The following values are all machine-learning estimates of the named functional's results, rather than calculations or measurements. Some random noise has been added.

Modelling the first-neighbour pair formed by Mo occupying one Si site and a substitutional Nb atom in Si with ML-HSE06, one finds that the pair binding energy (neutral charge states, negative if unbound) is about 3.1 eV.
In this work, the neutral complex binding energy for a complex of the Mn interstitial and the Hf_i defect at nearest-neighbour separation in Si at the ML-HSE06 level is about 1.3 eV.
The defect-pair binding energy obtained with ML-HSE06 for one Zr atom in an interstitial position with Ru occupying one Ge site as its nearest neighbour in germanium (remark: all defects neutral) is about 2.19 eV.
ML-HSE06 puts the defect-defect binding energy for the 1NN complex of the La_Ge substitutional defect with an interstitial S atom in SiGe (remark: all defects neutral) at 2.1 eV.
Turning to vanadium substituting for Ge adjacent to substitutional As on the Ge site in Ge, the ML-HSE06 pair stabilization energy (energy saved by combining two neutral defects into a neutral complex) amounts to about 1.0 eV.
The ML-HSE06 value of the neutral-pair binding energy (positive when the pair is more stable than its separate neutral parts) for an interstitial Hf atom and the F-on-Ge substitution on neighbouring sites in germanium is 2.7 eV.
Note that the ML-HSE06 attachment energy (one extra neutral interstitial joining a neutral cluster, positive if bound) for the complex formed when the Cl interstitial joins a vacancy decorated with two Be on adjacent substitutional sites in silicon is about 5.0 eV.
The ML-HSE06 value of the binding energy (drop in energy from two distant neutral defects to one neutral pair) for SiGe, ordered as zinc blende (the real alloy is random) containing the Mn-on-Ge substitution and the Br-on-Si substitution as nearest neighbours is 2.0 eV.
In this work, the total vacancy-dopant binding energy for a vacancy whose nearest neighbours include one C and three As in Si (remark: all defects neutral) at the ML-HSE06 level is 6.43 eV.
ML-HSE06 puts the incremental interstitial binding energy for interstitial Ru held at a dopant-vacancy complex of composition Se2V in germanium (remark: all defects neutral) at about 2.63 eV.
What does ML-HSE06 give for the interstitial binding energy (relative to the existing neutral cluster and a distant neutral interstitial, positive if bound) of the defect in Ge (Fd-3m) made by adding the Pt_i defect to a vacancy decorated with two C on adjacent substitutional sites? about 3.8 eV.
